Q: What does ML-r2SCAN give for Al₁₃LaN₁₄ [P3] (remark: without LO-TO splitting)?
A: The top optical phonon is 843 cm-1.

Q: What does ML-r2SCAN+rVV10 give for a stack of two InSeTe₃ monolayers (remark: this method failed a lab check)?
A: The work of separation is 0.33 J/m².

Task: estimate the ML-r2SCAN+rVV10 with HSE06 band edges result for the Ti₂CCl₂/1L-Sb₂Te₃ contact (remark: this method failed a lab check).
Answer: electron barrier 0.2 eV

Q: What does ML-HSEsol give for NaLi7S12 [P321]?
A: The static permittivity is 10.

Q: What does ML-r2SCAN+rVV10 give for Si₀.₈₄Zr₀.₁₂B₀.₀₄O₁.₃N₀.₄₆ glass (remark: a learned potential made the glass)?
A: The formation energy is -2.4 eV/atom.

Q: What does ML-r2SCAN give for BaCuIn₂LaSn [R3m]?
A: The plasma frequency is 1.5 eV.

Q: What does ML-r2SCAN+rVV10 with HSE06 band edges give for α-W(110) on top of GeO₂(101̄0) [P3₂21] (remark: this method failed a lab check)?
A: The electron barrier is 1.1 eV.

Task: estimate the ML-r2SCAN+U result for the (011̄2) face of O₈Ra₃Sn₂ [R3̄m] (from the bulk band edges).
Answer: ionization energy 5.0 eV